These calculated values have been blurred a little, so none is exact

When a complex of a substitutional C impurity at the O site and a H interstitial defect in alpha-quartz silicon dioxide is calculated with approximate HSE06 hybrid DFT, the transition level below conduction band (+1/0) is 6.31 eV.
When a complex of a substitutional Mg impurity at the Hf site and a H interstitial defect in monoclinic hafnium dioxide (space group P2$_{1}$/c) is calculated with approximate HSE06 hybrid DFT (remark: the host may rearrange around Mg_Hf–H_i(+1)), the transition level above valence band (+1/-1) is 0.75 eV.
We ran approximate HSE06 hybrid DFT on C on As's site next to a vacancy of Al in zinc-blende AlAs (space group F-43m) (remark: C_As–v_Al(0) can rearrange into a lower defect; C_As–v_Al can rearrange into a lower defect; v_Al(+1) can rearrange into a lower defect; v_Al can rearrange into a lower defect) and found that its binding energy (positive if they attract) (Fermi level at the valence band's top) is 0.01 eV.
When migration of the Ag interstitial in rutile germanium oxide (+1 charge state) is calculated with approximate r2SCAN meta-GGA, the migration barrier (along [0 0 1]) is 0.07 eV.